Machine-learning estimates, not calculations

| crystal | symmetry | case | method | remark | result |
|---|---|---|---|---|---|
| diamond cubic silicon | - | vanadium interstitial next to the Cl interstitial | estimated DFT-HSE06 | - | binding energy (positive means attraction) for neutral defects 1.41 eV |
| α-quartz SiO2 | P3221 | Cr_i-H_i pair | surrogate HSE06 | - | equilibrium binding energy at the conduction band's bottom 0.26 eV |
| zinc-blende AlAs | - | F substituting for As paired with Hf occupying one Al site at nearest-neighbour distance | ML-HSE06 | - | charge-conserving binding energy for F_As(+2) + Hf_Al(+1) → F_As–Hf_Al(+3) -0.29 eV |
| bulk 2H-MoS2 | - | interstitial Co next to interstitial Co | ML-estimated HSE06 | - | binding energy when E_F lies at the conduction band's bottom 0.34 eV |
| Ga2O3 | C2/m | diffusing In interstitials carrying total charge +1, β-phase | ML-r2SCAN | - | hopping barrier for long-range diffusion 0.86 eV |
| zinc-blende GaP | - | La on Ga's site next to a vacancy of P | ML-predicted HSE06 | - | binding energy (positive if they attract) (Fermi level at the valence band's top) 1.06 eV |
| β-Si3N4 | - | Na_Si-H_i pair | surrogate HSE06 | - | binding energy of the pair in charge state -1 2.58 eV |
| CuAu-type InGaAs2 | - | N interstitial next to the Ni interstitial, an ordered alloy | estimated HSE06 | - | binding energy evaluated at the valence band's top 0.47 eV |
| Hf0.5Zr0.5O2 in hafnia's polar orthorhombic form, with Hf and Zr in alternate (001) planes | - | Ba_Zr-H_i pair | ML-predicted HSE06 | shallow levels aren't counted | transition level below conduction band (-1/-3) 1.54 eV |
| alpha-Al2O3 | R-3c | 1NN complex of W substituting for Al with Cu at an interstitial site | ML-HSE06 | shallow levels aren't counted | thermodynamic charge transition level (0/-1) from the valence band 6.68 eV |
| bixbyite Sc2O3 | - | H interstitial in the first coordination shell of a single W atom replacing Sc | estimated HSE06 | shallow levels aren't counted | E_C − ε(+3/+2) 3.05 eV |
| Cu2O | Pn-3m | Sb_i, q = +1, cuprite | ML-estimated HSE06 | - | kinetic barrier to long-range diffusion 0.59 eV |